A fitted model's guesses for materials that may not exist

ML-r2SCAN+rVV10 predicts that a-Al$_{0.57}$Ta$_{0.17}$Zr$_{0.15}$Sc$_{0.11}$O$_{1.745}$ (remark: a learned potential made the glass) has a formation energy E$_{f}$ of -3.32 eV atom⁻¹.
ML-HSE06 predicts that InTlCs$_{2}$F$_{6}$ (No. 225) has an electronic part of the relative permittivity (ε$_{el}$) of 2.44.
ML-r2SCAN predicts that AgNi$_{3}$Al$_{2}$Ti$_{8}$Sb$_{4}$ (No. 99) has a B$_{0}$ of 118 GPa.
ML-r2SCAN predicts that SrCaGa4I8 (I-4) has a predicted VBM–CBM gap of 2.78 eV.
ML-r2SCAN predicts that Rh$_{6}$MnAs$_{4}$ (No. 187) has an E$_{form}$ of -0.49 eV atom⁻¹.
ML-r2SCAN+rVV10 gives amorphous Te66La23Ti11 oxide (remark: a learned potential made the glass) a volumetric mass density of 5.48 g/cm³.
ML-r2SCAN+rVV10 predicts that Sn$_{2}$Ge$_{2}$Te$_{2}$Se$_{3}$S$_{3}$ (No. 156) has a shear modulus G of 18.5 GPa.
ML-r2SCAN gives crystalline MoRhN2 on amorphous Al2O3 (remark: a learned potential made the glass) an unrelaxed W$_{ad}$ of 1.51 J/m^2.
ML-r2SCAN with HSE06 band edges gives YPt$_{2}$ deposited on H-terminated diamond(100) (remark: this method failed a lab check) an electron barrier height of 3.75 eV.
ML-r2SCAN with HSE06 band edges gives Si on Sb's site in RhSb2 (P21/c) (in the growth that favours it most) (remark: further charges may be stable) a formation energy for E$_{F}$ in the middle of the band gap of 0.70 eV.
ML-r2SCAN gives Ca$_{42}$Ti$_{21}$Zr$_{37}$ metallic glass (remark: a learned potential made the glass) a formation energy E$_{f}$ of 0.25 eV atom⁻¹.
ML-r2SCAN predicts that NbLa$_{3}$O$_{7}$ (No. 2) has an electronic dielectric permittivity ε$_{el}$ (r2SCAN meta-GGA) of 4.64.